Estimates for ideal, clean interfaces

## Sr(001) on top of Mo$_2$N(001) (anti-anatase structure)
estimated r²SCAN+rVV10 results
remark: this method has passed no lab check, and failed one on pairs that react
work of separation: 1.62 J/m2

## I4$_1$/amd Sn(100) grown on P6$_3$/mmc La(0001)
estimated r²SCAN+rVV10 results
work of separation: 2.32 J/m2

## Pb(001) on MoN(10−10) (δ-MoN structure)
estimated r²SCAN+rVV10 results
remark: this method has passed no lab check, and failed one on pairs that react
work of separation: 0.96 J/m2

## I4/mcm Ir3Si(101) on C2/m Nb2Se(100)
estimated r²SCAN+rVV10 results
work of separation: 3.18 J/m2